Machine-learning estimates, not calculations

Compound & Symmetry & Case & Theory & Migration barrier [eV] \\
\hline
MgO & - & migration of the Re_Mg–V_Mg pair, net charge 0 & ML-predicted DFT-r2SCAN & 3.34 \\
zinc-blende BAs & F-43m, #216 & N diffusing interstitially, net charge 0 & surrogate DFT-r2SCAN & 1.56 \\
β-Ga2O3 & C2/m, #12 & N diffusing interstitially, net charge +5 & ML-DFT-r2SCAN & 1.67 \\
CdTe & - & Sb diffusing interstitially, net charge +5 & ML-predicted DFT-r2SCAN & 1.64 \\
Al2O3 & C2/m & Mo migration by the interstitial mechanism, θ-phase, charge 0 & ML-estimated DFT-r2SCAN & 0.59 \\
tetragonal ZrO2 & P42/nmc, #137 & migration of the Fe_Zr–V_Zr pair, net charge -4 & estimated DFT-r2SCAN & 2.75 \\
4H-SiC & P63mc, #186 & I diffusing interstitially, triply positive & surrogate DFT-r2SCAN & 2.74 \\
YF3 & Pnma & Sn migration by the interstitial mechanism, orthorhombic, charge 0 & surrogate DFT-r2SCAN & 0.66 \\
Ni & - & migration of the O_Ni–V_Ni pair & estimated DFT-r2SCAN & 0.94 \\
GaSb & F-43m & N migration by the interstitial mechanism, zinc-blende, charge -2 & estimated DFT-HSE06 & 1.14 \\
fluorite-type CaF2 & Fm-3m, #225 & Ge diffusing interstitially, doubly positive & ML-DFT-r2SCAN & 1.74 \\
rhombohedral AlLaO3 & R-3c, #167 & Sc diffusing interstitially, triply positive & ML-estimated DFT-r2SCAN & 1.6 \\